Surrogate-model predictions for known or invented materials (not simulated directly):

[ML-r2SCAN+rVV10 with HSE06 band edges] Na2GeAs2 (Ibam), C-for-As substitution, at the allowed chemical potentials that minimize its formation energy (remark: further charges may be stable): formation energy for E_F in the middle of the band gap = 3.0 eV
[ML-r2SCAN with HSE06 band edges] HgBe3S4 (R3m), S on the Hg site, at the allowed chemical potentials that minimize its formation energy (remark: further charges may be stable): formation energy for E_F in the middle of the band gap = 1.6 eV
[an ML model of the study of a defect (r2SCAN, against HSE06's band edges)] yttrium pyrogermanate (Y2Ge2O7) (Fd-3m), Sb-for-Ge substitution (remark: further charges may be stable): formation energy of the defect with the Fermi level at mid-gap, under growth conditions that favour it = -0.5 eV
[ML-r2SCAN with HSE06 band edges] CsBaBi (P4/nmm), Bi on the Ba site, at the allowed chemical potentials that minimize its formation energy (remark: further charges may be stable): formation energy for E_F in the middle of the band gap = 1.5 eV
[ML-r2SCAN with HSE06 band edges] K2NaLa2V3O12 (C2/c), missing La atom, at the allowed chemical potentials that minimize its formation energy (remark: further charges may be stable): formation energy for E_F in the middle of the band gap = 3.5 eV
[ML-r2SCAN+rVV10 with HSE06 band edges] Hf3ZrS8 (R-3m), Fe-for-Zr substitution, at the allowed chemical potentials that minimize its formation energy (remark: further charges may be stable): formation energy for E_F in the middle of the band gap = 1.4 eV
[ML-r2SCAN+rVV10 with HSE06 band edges] Ag2GaAlTe4 (I-4), Fe-for-Al substitution, at the allowed chemical potentials that minimize its formation energy (remark: further charges may be stable): formation energy for E_F in the middle of the band gap = 0.3 eV
[ML-r2SCAN with HSE06 band edges] m-lanthanum vanadate, Mg-for-La substitution, at the allowed chemical potentials that minimize its formation energy (remark: further charges may be stable): formation energy for E_F in the middle of the band gap = 1.7 eV
[ML-r2SCAN+rVV10 with HSE06 band edges] tin ditelluride (SnTe2) (Ibam), N-for-Te substitution, at the allowed chemical potentials that minimize its formation energy (remark: further charges may be stable): formation energy for E_F in the middle of the band gap = 3.5 eV
[ML-r2SCAN with HSE06 band edges] PbAl2Sb2O7 (R32), Sn on Sb's site, in the growth that favours it most (remark: further charges may be stable): formation energy for E_F in the middle of the band gap = 1.5 eV
[ML-r2SCAN with HSE06 band edges] Rb2NaGe3Sb3O15 (C2/c), Sb on the Rb site, at the allowed chemical potentials that minimize its formation energy (remark: further charges may be stable): formation energy for E_F in the middle of the band gap = 1.0 eV
[ML-r2SCAN with HSE06 band edges] CaBi2O4 (R-3m), Nd on Ca's site, in the growth that favours it most (remark: further charges may be stable): formation energy for E_F in the middle of the band gap = -0.1 eV
[an ML model of the study of a defect (r2SCAN+rVV10, against HSE06's band edges)] K3GePo3 (C2/c), H interstitial (remark: further charges may be stable): formation energy of the defect with the Fermi level at mid-gap, under growth conditions that favour it = 1.4 eV
[an ML model of the study of a defect (r2SCAN, against HSE06's band edges)] Cu2MgSiSe3S (Cm), N on Se's site (remark: further charges may be stable): formation energy of the defect with the Fermi level at mid-gap, under growth conditions that favour it = 2.1 eV
[ML-r2SCAN+rVV10 with HSE06 band edges] In3SiAg3Te4S3 (P-4m2), Mn-for-In substitution, at the allowed chemical potentials that minimize its formation energy (remark: further charges may be stable): formation energy for E_F in the middle of the band gap = 0.3 eV
[ML-r2SCAN with HSE06 band edges] ZnHf4(AsO4)6 (R-3), N-for-O substitution, at the allowed chemical potentials that minimize its formation energy (remark: further charges may be stable): formation energy for E_F in the middle of the band gap = 3.9 eV
[ML-r2SCAN with HSE06 band edges] α-boron suboxide, N-for-O substitution, at the allowed chemical potentials that minimize its formation energy (remark: further charges may be stable): formation energy for E_F in the middle of the band gap = 0.2 eV
[ML-r2SCAN with HSE06 band edges] Zn3GaAlSe6 (R3), Li-for-Zn substitution, at the allowed chemical potentials that minimize its formation energy (remark: further charges may be stable): formation energy for E_F in the middle of the band gap = 0.2 eV
[ML-r2SCAN with HSE06 band edges] gallium borate (GaBO3) (R32), missing Ga atom, at the allowed chemical potentials that minimize its formation energy (remark: further charges may be stable): formation energy for E_F in the middle of the band gap = 3.3 eV
[ML-r2SCAN+rVV10 with HSE06 band edges] AuPS4 (P-1), Cl-for-S substitution, at the allowed chemical potentials that minimize its formation energy (remark: further charges may be stable): formation energy for E_F in the middle of the band gap = 1.1 eV
[ML-r2SCAN with HSE06 band edges] BeSe (F-43m), interstitial H, in the growth that favours it most (remark: further charges may be stable): formation energy for E_F in the middle of the band gap = 2.6 eV
[an ML model of the study of a defect (r2SCAN, against HSE06's band edges)] bismuth tungstate (Bi2WO6) (Aea2), Pd-for-Bi substitution (remark: further charges may be stable): formation energy of the defect with the Fermi level at mid-gap, under growth conditions that favour it = 1.8 eV
[ML-r2SCAN+rVV10 with HSE06 band edges] Ga4Sb3As (I-42m), Sb on the Ga site, at the allowed chemical potentials that minimize its formation energy (remark: further charges may be stable): formation energy for E_F in the middle of the band gap = 1.6 eV
[ML-r2SCAN with HSE06 band edges] Li2PbMgO4 (Pmn2_1), La-for-Pb substitution, at the allowed chemical potentials that minimize its formation energy (remark: further charges may be stable): formation energy for E_F in the middle of the band gap = 2.2 eV
[an ML model of the study of a defect (r2SCAN, against HSE06's band edges, with one trapped carrier's self-interaction removed)] ScAl3O6 (R-3), H interstitial (remark: further charges may be stable): formation energy of the defect with the Fermi level at mid-gap, under growth conditions that favour it = 1.7 eV
[ML-r2SCAN with HSE06 band edges] SrCdSi (F-43m), Si vacancy, in the growth that favours it most (remark: further charges may be stable): formation energy for E_F in the middle of the band gap = 1.1 eV
[an ML model of the study of a defect (r2SCAN+rVV10, against HSE06's band edges)] HgBe7Te8 (Cm), F interstitial (remark: further charges may be stable): formation energy of the defect with the Fermi level at mid-gap, under growth conditions that favour it = 1.3 eV
[ML-r2SCAN with HSE06 band edges] Zn8TeSe7 (F-43m), Te vacancy, in the growth that favours it most (remark: further charges may be stable): formation energy for E_F in the middle of the band gap = 1.8 eV
[ML-r2SCAN with HSE06 band edges] cadmium selenide (CdSe) (P6_3mc), Tb-for-Cd substitution, at the allowed chemical potentials that minimize its formation energy (remark: further charges may be stable): formation energy for E_F in the middle of the band gap = 0.3 eV
[ML-r2SCAN with HSE06 band edges] indium phosphide (InP) (P6_3mc), missing In atom, at the allowed chemical potentials that minimize its formation energy (remark: further charges may be stable): formation energy for E_F in the middle of the band gap = 2.8 eV
[ML-r2SCAN with HSE06 band edges] Zr8CuAgS16 (F-43m), Cu on the Zr site, at the allowed chemical potentials that minimize its formation energy (remark: further charges may be stable): formation energy for E_F in the middle of the band gap = 1.5 eV
[ML-r2SCAN+rVV10 with HSE06 band edges] CdAlAsS (R3m), Sc-for-Al substitution, at the allowed chemical potentials that minimize its formation energy (remark: further charges may be stable): formation energy for E_F in the middle of the band gap = 1.4 eV